These calculated values have been blurred a little, so none is exact.

With approximate DFT (r2SCAN), the (3+/2+) level relative to the valence band maximum for Ge on Al's site next to a vacancy of N in wurtzite AlN (P63mc) is about -0.43 eV.
Property: per-defect segregation energy; system: a (11-22) grain boundary in Ru with C in hole 2 and C in hole 3; approximate LDA (Quantum ESPRESSO, on a learned potential's structure) value: -0.96 eV.
According to approximate DFT (r2SCAN), the migration energy barrier E<sub>m</sub> parallel to the (0 0 1) plane for Si diffusing interstitially in hexagonal boron nitride (q=0, unpaired electrons: 2) equals about 0.1 eV.
The approximate DFT (r2SCAN) functional places the unrelaxed interfacial separation energy per unit area for a-Al<sub>2</sub>O<sub>3</sub> with an IrZr overlayer (remark: a learned potential made the glass) at 3.3 J/m^2.
This section concerns a C–Mg defect pair (C<sub>Al</sub>–Mg<sub>Al</sub>) in alpha-alumina (R-3c), whose E<sub>b</sub> (neutral pair from neutral constituents, positive if bound) in approximate hybrid DFT (HSE06) is about 4.83 eV.
Next is F on O's site next to a vacancy of Zr in HfZrO4 (Pc, an ordered alloy) (remark: F_O–v_Zr can rearrange into a lower defect), where approximate DFT (r2SCAN) puts the minimum energy found with respect to the nearest pair for charge -3 and defect–defect distance 3.69 Å at about 1.1 eV.
Approximate DFT (r2SCAN) puts the relative energy of the interface interstitial (main interface site as zero) for an interstitial chlorine impurity at the film-substrate interface of Si<sub>0.75</sub>Ge<sub>0.25</sub> on Si(110) (1.19×10¹⁴ per cm²) (remark: the alloy is an ordered stand-in) at about 0.05 eV.
Method: approximate hybrid DFT (HSE06); property: E<sub>b</sub> (E<sub>F</sub> at the CBM, positive if bound); structure: a C–Zr defect pair (C<sub>O</sub>–Zr<sub>Si</sub>) in low quartz (silica) (remark: C_O–Zr_Si(-2) has rearranged away from the named sites); value: about 1.07 eV.
Modelling Ag(111) on a Sc-terminated ScB<sub>2</sub>(0001) (aluminium diboride type) substrate with approximate r2SCAN+rVV10, one finds that the W<sub>sep</sub> is 2.64 J/m^2.
With exchange and correlation described by approximate HSE06+SOC, the valence band offset (GaAs<sub>0.75</sub>Sb<sub>0.25</sub> relative to AlAs) for the GaAsSb (25% Sb)/AlAs heterojunction, coherently strained to (001)-oriented GaAs is about 0.97 eV.
In approximate hybrid DFT (HSE06), the metastable (−/2−) level relative to the valence band maximum associated with a Ca–Y defect pair (Ca<sub>Zr</sub>–Y<sub>Zr</sub>) in baddeleyite (zirconia) (remark: the host may rearrange around Ca_Zr–Y_Zr(-1)) is 1.92 eV.
For P63/mmc InGaO3(11-20) on Pa-3 RuSe2(100), the approximate r2SCAN+rVV10 with HSE06 band edges valence band offset (InGaO<sub>3</sub> relative to RuSe<sub>2</sub>) is -0.88 eV.
Our approximate DFT (r2SCAN) estimate of the migration barrier for 3D diffusion for Mn diffusing interstitially in 3C-silicon carbide (q=+2, unpaired electrons: 5) is about 2.68 eV.
In the approximate hybrid DFT (HSE06) description of a N–Si defect pair (N<sub>As</sub>–Si<sub>Ga</sub>) in gallium arsenide, the metastable (0/−) level's depth below the conduction band minimum is about 0.16 eV.
When a La–Sr defect pair (La<sub>Hf</sub>–Sr<sub>Hf</sub>) in HZO (Pc, an ordered alloy) is treated with approximate DFT (r2SCAN), the E<sub>b</sub> (La<sub>Hf</sub>[0] + Sr<sub>Hf</sub>[0] → (La<sub>Hf</sub>–Sr<sub>Hf</sub>)[0], positive if bound) is 0.26 eV.
